Estimates, from a fitted model

# ML-estimated shear modulus G [GPa]; ML-estimated volume per atom [Å³ per atom]; ML-estimated polycrystalline Young's modulus [GPa]
Rb3SeIO4 [P21/c]: 10 24 25.3
Ti0.7Pt0.3C0.98: 120 10.6 298
GePbO2: 28 16.6 70
Bi2Cl3FeO7S2 [P21/m, no. 11]: 18 17.4 45.1
CoP0.25C0.75O3: 45 10.4 115
Co2V3Mn: 73 12.4 189
AlSnMo: 80 17.6 203
CrPtRh: 120 14.0 307
Al0.8Co5.8144Pd0.5056W0.88: 110 11.7 282
La0.99Ca0.01CrO3: 100 11.7 243
Zr3S2: 63 19.1 159
Al3Cd3As5: 30 23 78
Sn2GeTe4: 16 31 41.7
Ba0.92Ni4Sb3.3Sn8.7: 40 23 105
Ti2AlC0.1N0.9: 120 13.0 284
Ge2IrSe: 54 18.6 137
Gd2Si3O9: 51 12.6 128
Zr6InPdC4: 90 15.5 226
Yb2Zr2O7: 90 12.6 243
Pr2CaAl2O7: 110 11.5 256
Sm2ZnNd2O7: 65 14.0 163
Mn2.43Fe0.4324Ni0.0376Ca0.12Al1.98Si3O12: 100 9.8 235
Ta4GeC3: 140 12.4 349
C0.99B0.01 [Fd-3m, no. 227]: 524 5.7 1116
Fe5B6: 140 8.0 345
Cd0.04Pb0.96O2: 47 13.8 120
Ni0.85Co0.15Zn4: 50 13.6 138
TlCl3: 6.1 29 16.0
Hf0.01Zr0.99GeO4: 100 10.5 260
Sr4AlCN5: 31 16.5 79
CrNO4: 30 11.9 74
Cs0.4Rb0.6Cl: 8 36 20.6